Si₀.₇₅Al₀.₁₆Ti₀.₀₉O₁.₁N₀.₅₄ glass
functional: ML-DFT (r2SCAN)
remark: a learned potential made the glass
predicted band gap E_g including band-tail states: 2.11 eV

(Eu,Te)O_x-inserted amorphous SiO₂/HfO₂ (inserted cations: 75% Eu, 25% Te)
functional: ML-DFT (r2SCAN)
remark: a learned potential made the glass; this method failed a lab check; the HfO2 is largely crystalline
shift in threshold voltage: -0.476 V

Fm-3m Ag(111) on P63/mmc Li3P(0001)
functional: ML-r2SCAN+rVV10
remark: this method failed a lab check
work of separation (WoS): 0.85 J/m^2

Se₅₄Te₃₉Ge₇ glass
functional: ML-r2SCAN+rVV10
remark: a learned potential made the glass
material density: 4.94 g/cm^3

NaAg₂SbSe₂S₂ (#154)
functional: ML-hybrid DFT (HSE06)
predicted E_gap: 1.40 eV

Y₂O₃ (110) with a Mo (110) overlayer
functional: ML-r2SCAN+rVV10 with HSE06 band edges
barrier height Φ_Bn: 1.75 eV

AgScS₂ (#62)
functional: ML-HSE06+D3
predicted E_gap: 2.36 eV

Si₀.₆₅Sr₀.₂₃Mg₀.₁₂O₁.₃₃N₀.₂₂ glass
functional: ML-DFT (r2SCAN)
remark: a learned potential made the glass
predicted band gap E_g including band-tail states: 3.68 eV

amorphous As oxynitride with 33% N
functional: ML-hybrid DFT (HSE06)
remark: a learned potential made the glass
predicted band gap E_g including band-tail states: 3.18 eV

calcium carbide (CaC₂) (#139), hydrogen at an interstitial site (Hᵢ)
functional: ML-hybrid DFT (HSE06)
remark: further charges may be stable
(0/+1) donor level above the valence band: 2.63 eV

Al₄As₂Se₃ (#1), (201) face
functional: ML-r2SCAN+rVV10
ionization potential: 5.85 eV

barium rhodate (BaRhO₃) (#194)
functional: ML-DFT (r2SCAN)
formation energy: -1.86 eV per atom